Read every value below as a machine-learned estimate of what the stated method would give, not as a calculation or measurement. Some random noise has been added.

In this work, the segregation energy (negative when the best interface site is more stable than a site inside the semiconductor) for W on Ge (001) with the Ti interstitial at the interface (remark: an idealized interface) at the ML-r2SCAN meta-GGA level is -2.6 eV.
The predicted binding energy of the added interstitial for interstitial Na bound to the B3V cluster in diamond-cubic Ge (remark: all defects neutral), using ML-HSE06 hybrid DFT, is 2.7 eV.
Going by ML-r2SCAN meta-GGA, the work of adhesion (energy per area to part the interface into relaxed surfaces, leaving the impurity where the energy is lower) for the Ru (0001)/Zr-ended CaZrO3 (010) interface after the addition of N at 4.2 atoms per nm² (remark: not checked against measurements) should be 0.7 J/m2.
Note on the Ir (111)/corundum-type In2O3 (0001) boundary decorated with 1.1e15 atoms/cm² of C (remark: this method failed a lab check: a work of adhesion's change between two substrates): film-substrate work of separation (including relaxation, with the impurity remaining on the surface where it is more stable) with ML-r2SCAN+rVV10 is about 1.8 J/m2.
Here the relaxed work of separation for the Pd (001)/RuO2 (110) junction incorporating 7.1e14 B atoms per square centimetre (remark: this method has passed no lab check, and failed one on pairs that react) is given by ML-r2SCAN+rVV10 as 2.4 J/m2.
For the Pd (001)/β-silicon nitride-type Si3N4 (0001) junction incorporating O at a coverage of 0.15 ML (remark: this method failed its lab check), the ML-r2SCAN+rVV10 separation energy per unit area (after relaxation, impurity kept on the side that minimizes the energy) is 2.32 J/m2.
